Calculated results with some random noise added

SiGe, mobile interstitial Zn carrying total charge 0, ordered zinc-blende by approximate HSE06 => hopping barrier for long-range diffusion (in all three dimensions) 1.27 eV
Y3Al5O12 in Ia-3d, sulfur migration by the interstitial mechanism, garnet, charge -2 by approximate r2SCAN (remark: r2SCAN's barrier changed by +0.52 eV from the smaller supercell to the larger, so it may not be converged in the cell's size; In r2SCAN a form with the displaced host atom further from the guest, or the host further rearranged, lies up to 0.4 eV below the lowest compact form) => migration barrier (along [1 -1 -1]) 2.12 eV
TiSi2, substitutional Nb on the Ti sublattice diffusing with a Ti vacancy, C54 by approximate r2SCAN => migration enthalpy (in all three dimensions) 4.71 eV
wurtzite zinc(II) oxide, vanadium diffusing interstitially, 2+ charge state, unpaired electrons: 3 by approximate DFT (r2SCAN) (remark: In r2SCAN a form with the displaced host atom further from the guest, or the host further rearranged, lies up to 0.2 eV below the lowest compact form; At the lowest form or the saddle a carrier is only weakly bound, and spreads over much of the supercell) => migration barrier in the (0 0 1) plane 1.14 eV